Learned estimates of DFT results for known or invented materials (not simulated directly)

Task: estimate the ML-HSE06 result for the sulfur vacancy (V(S)) in germanium disulfide (space group Fdd2) (remark: further charges may be stable).
Answer: charge-state transition level (−/0) referenced to the VBM 2.61 eV

Task: estimate the ML-r2SCAN+rVV10 with HSE06 band edges result for O on Sn's site in SnO2 (space group P42/nmc) (remark: further charges may be stable).
Answer: charge-state transition level (−/0) referenced to the VBM 2.22 eV

Q: What does ML-HSE06 give for nitrogen incorporated on the oxygen sublattice (N(O)) in yttrium orthosilicate (space group C2/c) (remark: further charges may be stable)?
A: The charge-state transition level (−/0) referenced to the VBM is 2.52 eV.

Q: What does ML-HSE06 give for V on Ni's site in Cu2NiSiTe3Se (space group Cm) (remark: further charges may be stable)?
A: The charge-state transition level (−/0) referenced to the VBM is 0.57 eV.

Q: What does ML-DD-RSH-CAM give for Mo on La's site in LaMo2O6(BrO3) (space group Pbcm) (remark: further charges may be stable)?
A: The charge-state transition level (−/0) referenced to the VBM is 3.67 eV.

Q: What does ML-r2SCAN with HSE06 band edges give for oxygen incorporated on the fluorine sublattice (O(F)) in ZnSrPF (space group P4/nmm) (remark: further charges may be stable)?
A: The charge-state transition level (−/0) referenced to the VBM is 0.03 eV.

Q: What does ML-r2SCAN with HSE06 band edges give for chlorine incorporated on the sulfur sublattice (Cl(S)) in Pd₂BaS₄ (space group P2₁/m) (remark: further charges may be stable)?
A: The charge-state transition level (−/0) referenced to the VBM is 1.21 eV.

Q: What does ML-r2SCAN with HSE06 band edges give for Be on Au's site in CsAuS3 (space group C2/c) (remark: further charges may be stable)?
A: The charge-state transition level (−/0) referenced to the VBM is 1.47 eV.

Q: What does ML-HSE06 give for vanadium incorporated on the aluminum sublattice in aluminum fluoride (space group R-3c) (remark: further charges may be stable)?
A: The charge-state transition level (−/0) referenced to the VBM is 7.37 eV.

Task: estimate the ML-DD-RSH-CAM result for Ca on Mg's site in Mg2InSbN4 (space group Pmn21) (remark: further charges may be stable).
Answer: charge-state transition level (−/0) referenced to the VBM 3.45 eV

Q: What does ML-r2SCAN+rVV10 with HSE06 band edges give for N on Se's site in SrSn3Se4 (space group Pm) (remark: further charges may be stable)?
A: The charge-state transition level (−/0) referenced to the VBM is 0.00 eV.

Q: What does ML-DD-RSH-CAM give for the tellurium vacancy (V(Te)) in SnBe₈Te₁₀ (space group P222₁) (remark: further charges may be stable)?
A: The charge-state transition level (−/0) referenced to the VBM is 1.24 eV.

Q: What does ML-DD-RSH-CAM give for the oxygen vacancy (V(O)) in Ba₆SrHfB₆O₁₈ (space group R-3) (remark: further charges may be stable)?
A: The charge-state transition level (−/0) referenced to the VBM is 7.26 eV.

Task: estimate the ML-r2SCAN+rVV10 with HSE06 band edges result for carbon incorporated on the phosphorus sublattice (C(P)) in Al₃AsP₂ (space group Cc) (remark: further charges may be stable).
Answer: charge-state transition level (−/0) referenced to the VBM 0.06 eV

Task: estimate the ML-DD-RSH-CAM result for nitrogen incorporated on the oxygen sublattice (N(O)) in Li₃NaSiO₄ (space group I4₁/a) (remark: further charges may be stable).
Answer: charge-state transition level (−/0) referenced to the VBM 5.32 eV

Q: What does ML-HSE06 give for a tellurium-on-barium antisite defect (Te(Ba)) in Mo₂BaTeO₉ (space group P-1) (remark: further charges may be stable)?
A: The charge-state transition level (−/0) referenced to the VBM is 3.32 eV.

Q: What does ML-r2SCAN with HSE06 band edges give for S on O's site in Li3PO4 (space group Pmn21) (remark: further charges may be stable)?
A: The charge-state transition level (−/0) referenced to the VBM is 7.35 eV.

Task: estimate the ML-HSE06 result for rubidium incorporated on the barium sublattice (Rb(Ba)) in MgCa₂BaSi₂O₈ (space group P-3) (remark: further charges may be stable).
Answer: charge-state transition level (−/0) referenced to the VBM 0.79 eV

Q: What does ML-r2SCAN with HSE06 band edges give for rhodium incorporated on the magnesium sublattice (Rh(Mg)) in Al₂MgSiP₄ (space group Pc) (remark: further charges may be stable)?
A: The charge-state transition level (−/0) referenced to the VBM is 1.56 eV.

Task: estimate the ML-r2SCAN with HSE06 band edges result for V vacancy in BaAg2MgV2S8 (space group P-3) (remark: further charges may be stable).
Answer: charge-state transition level (−/0) referenced to the VBM 1.40 eV

Task: estimate the ML-r2SCAN with HSE06 band edges result for Mo on Tc's site in KTcO4 (space group I41/a) (remark: further charges may be stable).
Answer: charge-state transition level (−/0) referenced to the VBM 2.52 eV

Q: What does ML-r2SCAN+rVV10 with HSE06 band edges give for magnesium incorporated on the indium sublattice (Mg(In)) in In₂Ba₄Te₂Se₅ (space group P4/mbm) (remark: further charges may be stable)?
A: The charge-state transition level (−/0) referenced to the VBM is 0.37 eV.

Task: estimate the ML-r2SCAN with HSE06 band edges result for magnesium incorporated on the aluminum sublattice (Mg(Al)) in AlGa₃N₄ (space group Pm) (remark: further charges may be stable).
Answer: charge-state transition level (−/0) referenced to the VBM 0.49 eV

Task: estimate the ML-HSE06 result for niobium incorporated on the titanium sublattice (Nb(Ti)) in TiSc₂O₅ (space group C2/c) (remark: further charges may be stable).
Answer: charge-state transition level (−/0) referenced to the VBM 4.50 eV

Task: estimate the ML-HSE06 result for Ru on Ge's site in Ca2GeSiN4 (space group I-4) (remark: further charges may be stable).
Answer: charge-state transition level (−/0) referenced to the VBM 3.02 eV

Q: What does ML-HSE06 give for selenium incorporated on the sulfur sublattice (Se(S)) in Ga₂BiS₄ (space group P4/nnc) (remark: further charges may be stable)?
A: The charge-state transition level (−/0) referenced to the VBM is 2.82 eV.

Task: estimate the ML-r2SCAN+rVV10 with HSE06 band edges result for N on Se's site in GeSe2 (space group P21/c) (remark: further charges may be stable).
Answer: charge-state transition level (−/0) referenced to the VBM 0.84 eV

Task: estimate the ML-HSE06 result for antimony incorporated on the tin sublattice (Sb(Sn)) in SnZrS₃ (space group Pnma) (remark: further charges may be stable).
Answer: charge-state transition level (−/0) referenced to the VBM 1.47 eV

Q: What does ML-DD-RSH-CAM give for the arsenic vacancy (V(As)) in AsIrSe (space group P2₁) (remark: further charges may be stable)?
A: The charge-state transition level (−/0) referenced to the VBM is 1.10 eV.

Q: What does ML-r2SCAN with HSE06 band edges give for nitrogen incorporated on the sulfur sublattice (N(S)) in RuSbS (space group P2₁/c) (remark: further charges may be stable)?
A: The charge-state transition level (−/0) referenced to the VBM is 0.68 eV.

Q: What does ML-HSE06 give for N on Ge's site in MgGeN2 (space group Pna21) (remark: further charges may be stable)?
A: The charge-state transition level (−/0) referenced to the VBM is 2.96 eV.